Properties predicted by machine learning for possibly hypothetical materials

bilayer MnSe2 by ML-r2SCAN+rVV10 (remark: this method failed a lab check) => work of separation 0.32 J/m²
bilayer In2Te5 by ML-r2SCAN+rVV10 (remark: this method failed a lab check) => work of separation 0.28 J/m²
bilayer LuTeI by ML-r2SCAN+rVV10 (remark: this method failed a lab check) => work of separation 0.22 J/m²
bilayer Sb2SSe2 by ML-r2SCAN+rVV10 (remark: this method failed a lab check) => work of separation 0.30 J/m²
two-layer CrMgSeO6 slab by ML-r2SCAN+rVV10 (remark: this method failed a lab check) => work of separation 0.45 J/m²
two-layer InGaS3 slab by ML-r2SCAN+rVV10 (remark: this method failed a lab check) => work of separation 0.26 J/m²
bilayer LuHSe by ML-r2SCAN+rVV10 (remark: this method failed a lab check) => work of separation 0.43 J/m²
two-layer Pt2PTe2 slab by ML-r2SCAN+rVV10 (remark: this method failed a lab check) => work of separation 0.40 J/m²
two-layer MoNCl3 slab by ML-r2SCAN+rVV10 (remark: this method failed a lab check) => work of separation 0.16 J/m²
two-layer ThTeS slab by ML-r2SCAN+rVV10 (remark: this method failed a lab check) => work of separation 0.31 J/m²
bilayer LuAgAs2Se6 by ML-r2SCAN+rVV10 (remark: this method failed a lab check) => work of separation 0.28 J/m²
two-layer Sc2Te2O7F2 slab by ML-r2SCAN+rVV10 (remark: this method failed a lab check) => work of separation 0.49 J/m²
two-layer Po2Se slab by ML-r2SCAN+rVV10 (remark: this method failed a lab check) => work of separation 0.34 J/m²
two-layer LaBr2 slab by ML-r2SCAN+rVV10 (remark: this method failed a lab check) => work of separation 0.20 J/m²
bilayer OS2 in the 1T phase by ML-r2SCAN+rVV10 (remark: this method failed a lab check) => work of separation 0.21 J/m²
two-layer PdNiTe4 slab by ML-r2SCAN+rVV10 (remark: this method failed a lab check) => work of separation 0.62 J/m²
two-layer CuSI slab by ML-r2SCAN+rVV10 (remark: this method failed a lab check) => work of separation 0.29 J/m²
bilayer VTe4Cl by ML-r2SCAN+rVV10 (remark: this method failed a lab check) => work of separation 0.32 J/m²
two-layer Cr(OH)2 slab by ML-r2SCAN+rVV10 (remark: this method failed a lab check) => work of separation 0.70 J/m²
two-layer ZrNbS4 slab by ML-r2SCAN+rVV10 (remark: this method failed a lab check) => work of separation 0.33 J/m²
two-layer AgTe slab by ML-r2SCAN+rVV10 (remark: this method failed a lab check) => work of separation 0.37 J/m²
two-layer ScBiSe3 slab by ML-r2SCAN+rVV10 (remark: this method failed a lab check) => work of separation 0.28 J/m²
two-layer Pd5AlBr2 slab by ML-r2SCAN+rVV10 (remark: this method failed a lab check) => work of separation 0.38 J/m²
bilayer ZnAu2S4 (group 160) by ML-r2SCAN+rVV10 (remark: this method failed a lab check) => work of separation 0.34 J/m²